Surrogate-model predictions for possibly hypothetical materials

Sc5B4N2H2 (Cm) by ML-r2SCAN meta-GGA => heat of formation -1.17 eV per atom
Y3FeO6 (Cmc21), (130) surface, from the bulk band edges by ML-HSE06 hybrid DFT => ionization energy 6.05 eV
W67Cu18P10Si5 glass by ML-r2SCAN meta-GGA (remark: a learned potential made the glass; the modulus is about 15% above a fully relaxed glass's) => tensile modulus 201 GPa
MgIrAl (P4_2/mmc), (1 1 2)-oriented surface by ML-r2SCAN meta-GGA => work function Φ 4.19 eV
Li2InGaSe4 (I-4), Li_In, growth conditions most conducive to defect formation by ML-r2SCAN with HSE06 band edges (remark: further charges may be stable) => formation energy with the Fermi level at midgap 1.16 eV
La2Mg2Zr6Ga (I-4) by ML-r2SCAN meta-GGA => predicted bandgap 0.00 eV
dipalladium silicide (Pd2Si) (R-3m) by ML-r2SCAN meta-GGA => heat of formation -0.60 eV per atom
interface of AlAs0.5625P0.25Sb0.1875 with SiGe (56.25% Ge) (substrate: Ge(001)) by ML-HSE06 + SOC (remark: this method failed a lab check) => conduction band lineup (Si0.4375Ge0.5625 measured from AlAs0.5625P0.25Sb0.1875) -0.12 eV
Cs7Hf3ScCl8F14 (Pc) by ML-r2SCAN+rVV10 => valence-band hole effective mass 17.4 m_e
film of TiAl(101) on Cu3VS4(110) by ML-r2SCAN+rVV10 (remark: this method failed a lab check) => work of separation W_sep 2.01 J m-2
MgAl on amorphous HfO2 by ML-r2SCAN meta-GGA (remark: a learned potential made the glass; this method failed a lab check) => effective work function (EWF) 3.30 eV
K2Zn5P4 (Cmcm) by ML-r2SCAN meta-GGA => valence-band hole effective mass 0.56 m_e
CaBiVO5 (P-1) by ML-r2SCAN meta-GGA => bulk modulus B 49.6 GPa
LaRhPtGe2 (P4/nmm) by ML-r2SCAN meta-GGA => plasma energy 3.90 eV
Tl(0001)/Sr2TiO4(001) interface by ML-r2SCAN+rVV10 (remark: this method failed a lab check) => work of separation W_sep 0.56 J m-2
La3Sr5 (Cmmm), (2 2 1)-oriented surface by ML-r2SCAN meta-GGA => surface energy σ 0.50 J m-2